{"compound": "Ca2Au3 intermetallic", "space_group": "No. 64", "method": "ML-r2SCAN", "interband imaginary permittivity ε″ at 3 eV": 5.40}